# Approximate values from a learned model for known or invented materials (not calculations)

RuO2 (100) (rutile structure)–Ru (0001) interface
functional: ML-r²SCAN+rVV10
remark: this method failed a lab check
W_sep: 2.89 J/m²

amorphous Hf95Ni5 oxynitride with 49% N
functional: ML-r²SCAN+rVV10
remark: a learned potential made the glass
Young's modulus (Y): 165 GPa

amorphous Sb0.2Se0.28S0.52
functional: ML-r²SCAN+D3
remark: a learned potential made the glass
predicted E_g (without band tails): 1.37 eV

tetragonal BaSrF4 (P4/mmm), for T = 300 K
functional: ML-r2SCAN meta-GGA
lattice thermal conductivity κ_pure of isotopically pure material: 5.3 W/(m K)

orthorhombic Y3SiC2(130) (Cmcm)
functional: ML-GGA-PBEsol
work function: 3.20 eV

rhombohedral V3Ge2(01-12) (R3)
functional: ML-r2SCAN meta-GGA
work function: 4.48 eV

tetragonal SrCaMnNbO6 (I-4m2)
functional: ML-r²SCAN+U
hole effective mass m_p*: 0.94 mₑ

Ca2Rh2Si (C2/c)
functional: ML-r2SCAN meta-GGA
bulk modulus B_0: 86 GPa

In0.3125Ga0.6875P/Al0.4375Ga0.5625As0.75Sb0.25 on In0.25Ga0.75As(001)
functional: ML-HSE06 + spin-orbit coupling
remark: this method failed a lab check
conduction-band offset (Al0.4375Ga0.5625As0.75Sb0.25 minus In0.3125Ga0.6875P): 0.21 eV

bilayer of La2I5
functional: ML-r²SCAN+rVV10
remark: this method failed a lab check
work of separation W_sep: 0.222 J/m²

orthorhombic ZnAl2O4 (zinc aluminate) (Pnma)
functional: ML-HSEsol
remark: without LO-TO splitting
highest optical phonon frequency at Γ: 845 cm^-1

cubic PdIn2(211) (Fm-3m)
functional: ML-r2SCAN meta-GGA
work function: 4.22 eV

amorphous Ni63Hf32Si5 oxide
functional: ML-r²SCAN+rVV10
remark: a learned potential made the glass
formation energy E_f: -2.59 eV/atom

orthorhombic OsGaAl(010) (Fdd2)
functional: ML-r²SCAN+rVV10
ionization potential (IP): 4.75 eV

monoclinic CaTcSiO5 (C2/c), H interstitial defect (H(i))
functional: ML-r²SCAN with HSE06 band edges
remark: further charges may be stable
(0/+) level relative to the valence band maximum: 2.32 eV

rhombohedral LaTi4Se8 (R-3m)
functional: ML-r2SCAN meta-GGA
shear modulus μ: 30.2 GPa

amorphous Ti0.52Co0.33Zr0.11Ta0.04
functional: ML-r2SCAN meta-GGA
remark: a learned potential made the glass
formation energy E_f: -0.08 eV/atom

orthorhombic Ni14PdCu (Amm2)
functional: ML-r2SCAN meta-GGA
predicted band gap E_g: 0.00 eV

orthorhombic ReHf7Zn5 (Imm2)
functional: ML-r2SCAN meta-GGA
bare plasma frequency ω_pl: 2.17 eV

orthorhombic Ca2Bi2Si(001) (Amm2)
functional: ML-r2SCAN meta-GGA
work function: 3.75 eV

monoclinic AlReO4(100) (P21/c)
functional: ML-r2SCAN meta-GGA
surface energy σ: 1.59 J/m²

CsMg5F11 (C2/m)
functional: ML-r²SCAN+rVV10
effective mass of electrons: 0.54 mₑ

cubic CsRbKBi (F-43m)
functional: ML-r²SCAN+rVV10
hole effective mass m_p*: 1.50 mₑ

NaTlTa2O7 (Imma)
functional: ML-r2SCAN meta-GGA
high-frequency dielectric constant ε_∞ (r2SCAN): 5.20

amorphous SiO2–HfO2 dielectric stack incorporating a layer of Sn–Sr–O with cation fractions of 75% Sn and 25% Sr
functional: ML-r2SCAN meta-GGA
remark: a learned potential made the glass; this method failed a lab check; the HfO2 is largely crystalline
ΔV_T: -0.348 V

monoclinic La2Al4Fe9AsAu4 (Cm)
functional: ML-r2SCAN meta-GGA
enthalpy of formation: -0.31 eV/atom

amorphous Y0.1Ga0.06S0.84
functional: ML-r²SCAN+D3
remark: a learned potential made the glass
energy of formation: -0.33 eV/atom

triclinic Ba2Fe7Cu3Rh4O20 (P-1)
functional: ML-r²SCAN+U
bulk modulus B_0: 158 GPa

AlGaSb (Al content 37.5%)/InAs heterostructure, pseudomorphic on AlSb(001)
functional: ML-HSE06 + spin-orbit coupling
remark: this method failed a lab check
conduction-band offset (InAs minus Al0.375Ga0.625Sb): -1.18 eV

crystalline Si3MoC4 on amorphous Al2O3 with 4.5 O/nm² between them
functional: ML-r2SCAN meta-GGA
remark: a learned potential made the glass; this method failed a lab check
WF_eff: 4.17 eV

NiPdF4 (Pnc2)
functional: ML-r²SCAN+U
hole effective mass m_p*: 4.3 mₑ

amorphous Y39Al36Si18Sr7 oxide
functional: ML-r2SCAN meta-GGA
remark: a learned potential made the glass
energy of formation: -3.39 eV/atom